{"formula": "Cd4Ge4SbAs7", "sg": "No. 216", "case": "(110)-oriented surface", "xc": "ML-DFT-r2SCAN", "E_surf [J/m^2]": 0.52}
{"formula": "Ba2ErRuO6", "sg": "Fm-3m", "xc": "ML-DFT-r2SCAN", "ΔE_f [eV/atom]": -2.78}
{"formula": "VFe/Ge(001) stack", "xc": "ML-DFT-r2SCAN", "interface energy [J/m^2]": 1.61}
{"formula": "film of largely disordered Re3Ca on a-ZrO2, with 2 interfacial O atoms per nm²", "xc": "ML-DFT-r2SCAN", "remark": "a learned potential made the glass", "unrelaxed work of separation [J/m^2]": 4.01}
{"formula": "Ca6CoAs12Ir6Pd", "sg": "Amm2", "xc": "ML-DFT-r2SCAN", "bare plasma frequency ω_pl [eV]": 2.62}
{"formula": "amorphous S68As32", "xc": "ML-r²SCAN with HSE06's shift", "remark": "a learned potential made the glass; this method failed a lab check", "estimated Tauc gap [eV]": 2.18}
{"formula": "Cs3VO3Se", "sg": "P21/m", "xc": "ML-DFT-HSE06", "estimated bandgap energy [eV]": 4.00}
{"formula": "film of CuZn(110) on MgO(001) (rock salt structure)", "xc": "ML-r²SCAN+rVV10", "remark": "this method failed a lab check", "work of separation W_sep [J/m^2]": 0.61}
{"formula": "Ge9H10Br3NO", "sg": "No. 2", "xc": "ML-r²SCAN+rVV10", "hole effective mass [m_0]": 1.81}
{"formula": "Ge0.96875Si0.03125/Al0.3125Ga0.6875As0.1875Sb0.8125 (substrate: In0.25Al0.75As(001))", "xc": "ML-HSE06 + spin-orbit coupling", "remark": "this method failed a lab check", "valence band offset (Si0.03125Ge0.96875 relative to Al0.3125Ga0.6875As0.1875Sb0.8125) [eV]": -0.05}
{"formula": "Rb3TeSeSBr", "sg": "No. 11", "xc": "ML-DFT-r2SCAN", "modulus of rigidity (G) [GPa]": 5.7}
{"formula": "ErCrO5H", "sg": "No. 14", "case": "temp. 300 K", "xc": "ML-DFT-r2SCAN", "k_L (no isotope scattering) [W/m-K]": 2.70}